# Learned estimates of DFT results for possibly hypothetical materials

ML-r2SCAN+rVV10 run on monolayer ZrSe3 on Pd(111) finished: work of separation without relaxation = 1.84 J/m2
ML-r2SCAN+rVV10 run on ML ZrNCl in contact with TiN(110) finished: work of separation without relaxation = 1.18 J/m2
ML-r2SCAN+rVV10 run on ML BiOCl in contact with TaN(110) finished: work of separation without relaxation = 2.50 J/m2
ML-r2SCAN+rVV10 run on ML SnSe in contact with Os(0001) finished: work of separation without relaxation = 2.51 J/m2
ML-r2SCAN+rVV10 run on ML ZrSe₃ in contact with MoSi₂(110) finished: work of separation without relaxation = 1.48 J/m2
ML-r2SCAN+rVV10 run on ML phosphorene in contact with TiN(110) finished: work of separation without relaxation = 2.02 J/m2
ML-r2SCAN+rVV10 run on monolayer MoSSe (Se side down) on Au(110) finished: work of separation without relaxation = 0.79 J/m2
ML-r2SCAN+rVV10 run on ML GaS in contact with TaSe₂ finished: work of separation without relaxation = 0.25 J/m2
ML-r2SCAN+rVV10 run on ML HfSe₂ in contact with Mo(111) finished: work of separation without relaxation = 1.67 J/m2
ML-r2SCAN+rVV10 run on ML PtSe₂ in contact with Fe(110) finished: work of separation without relaxation = 1.81 J/m2
ML-r2SCAN+rVV10 run on ML GaTe in contact with In(101) finished: work of separation without relaxation = 0.34 J/m2
ML-r2SCAN+rVV10 run on ML GaTe in contact with Ir(111) finished: work of separation without relaxation = 1.23 J/m2
ML-r2SCAN+rVV10 run on monolayer MoS2 on Ta2Se finished: work of separation without relaxation = 0.35 J/m2
ML-r2SCAN+rVV10 run on ML PtS₂ in contact with Mo(100) finished: work of separation without relaxation = 4.59 J/m2
ML-r2SCAN+rVV10 run on ML SnO in contact with Pt(100) finished: work of separation without relaxation = 2.82 J/m2
ML-r2SCAN+rVV10 run on ML MoS₂ in contact with NbC(100) finished: work of separation without relaxation = 0.73 J/m2
ML-r2SCAN+rVV10 run on ML Bi₂Te₃ in contact with TiTe₂ finished: work of separation without relaxation = 0.25 J/m2
ML-r2SCAN+rVV10 run on ML TiS₃ in contact with Ir(100) finished: work of separation without relaxation = 3.09 J/m2
ML-r2SCAN+rVV10 run on ML SnSe₂ in contact with Ru(0001) finished: work of separation without relaxation = 5.22 J/m2
ML-r2SCAN+rVV10 run on ML GeS in contact with Pb(110) finished: work of separation without relaxation = 0.48 J/m2
ML-r2SCAN+rVV10 run on monolayer BiOCl on ZrC(100) finished: work of separation without relaxation = 0.39 J/m2
ML-r2SCAN+rVV10 run on ML SnO in contact with Cr(100) finished: work of separation without relaxation = 2.53 J/m2
ML-r2SCAN+rVV10 run on ML α-In₂Se₃ (octahedral In down) in contact with TiN(110) finished: work of separation without relaxation = 3.06 J/m2
ML-r2SCAN+rVV10 run on ML WSi₂N₄ in contact with Ag(111) finished: work of separation without relaxation = 0.45 J/m2